None of the values below was calculated or measured; each is a machine-learned estimate of what the named method would yield. Some random noise has been added.

If estimated HSE06 is used for interstitial Al next to interstitial Mn in zinc-blende CdTe (F-43m), the resulting binding energy (positive if they attract) (between neutral defects) is 2.0 eV.
This section concerns a rhenium–titanium defect pair (Re_Si–Ti_Si) in 3C-SiC, whose association energy for neutral defects (energy released on pairing) in estimated HSE06 is 0.5 eV.
Within the estimated HSE06 approximation, the binding energy of the complex (energy cost of separating the pair) for neutral pair from neutral constituents for Al in an interstitial position neighboring Ru in an interstitial position in ZB indium phosphide takes the value 1.6 eV.
Property: pair binding energy (neutral defects, positive if bound); system: a vacancy–Ti defect pair (V_Zn–Ti_i) in cubic ZnTe; estimated HSE06 value: 4.09 eV.
According to estimated r2SCAN, the relaxed work of separation (cost per unit area of detaching the film, with the impurity on the more favourable face) for Au(001) on B-terminated NbB₂(0001) with a sheet density of 6.0e14 boron atoms per cm² where the two meet (remark: not checked against measurements) equals 1.4 J m-2.
Using estimated r2SCAN, we find that the dopant segregation energy for palladium at an interstitial site located at the Si(100)/Ta₂C boundary (remark: an idealized interface) is -2.4 eV.
Going by estimated r2SCAN, the interfacial segregation energy (energy at the preferred interface site, taking the semiconductor interior as zero) for one tantalum atom in an interstitial position placed at the Y (hcp)-on-Ge(100) interface (remark: an idealized interface) should be -3.22 eV.
